Approximate values from a learned model for possibly hypothetical materials:

We ran ML-r²SCAN+rVV10 on RhPtSb₆(100) (C2/m, No. 12) and found that its E_vac − EF is 4.74 eV.
We ran ML-r2SCAN on amorphous Na55Ge30Al15 oxide (remark: a learned potential made the glass) and found that its static relative permittivity εr is 7.8.